{"formula": "Ca-terminated CaZrO3(010) with a CoAl(110) overlayer", "xc": "ML-r2SCAN+rVV10 with HSE06 band edges", "electron barrier [eV]": 1.86}
{"formula": "non-crystalline Ta0.73La0.14Nb0.13Ox", "xc": "ML-r2SCAN", "remark": "a learned potential made the glass", "static dielectric constant": 19.9}
{"formula": "CdLaCsTe3", "sg": "Cmcm, orthorhombic", "xc": "ML-r2SCAN+rVV10", "remark": "without LO-TO splitting", "top optical phonon [cm-1]": 162}
{"formula": "ScLiN2O7", "sg": "P21, monoclinic", "xc": "ML-r2SCAN", "mean electron mass [m_e]": 6.6}